## V₃Sb/gallium arsenide (100) stack
ML-r2SCAN with HSE06 band edges results
remark: this method failed a lab check
φBn: 0.69 eV

## Tl3BS3 (space group P21/m), (011) surface
ML-DFT (r2SCAN) results
ionization potential: 4.87 eV

## amorphous Sb18S6Te44Se32
ML-hybrid DFT (HSE06) results
remark: a learned potential made the glass
predicted band gap excluding tail states: 1.29 eV

## non-crystalline AlSiYON (15.6 at.% Al, 12.5 at.% Si, 10.9 at.% Y, 53 at.% O and 7.9 at.% N)
ML-r2SCAN+rVV10 results
remark: a learned potential made the glass
ΔEf: -3.06 eV atom⁻¹

## intermetallic LiAu₆InSn₈ (space group #156)
ML-DFT (r2SCAN) results
bulk modulus B0: 74 GPa

## AsTeSe₂ (space group #15), interstitial H atom (Hᵢ)
ML-r2SCAN with HSE06 band edges results
remark: further charges may be stable
ε(0/1-) − Ev: 0.81 eV

## Li4CaP2 (space group R-3m), at 300 K
ML-r2SCAN+rVV10 results
lattice thermal conductivity without isotope scattering: 4.8 W/mK

## beryllium/β-Ga₂O₃(001) stack
ML-DFT (r2SCAN) results
specific interfacial energy: -2.76 J/m^2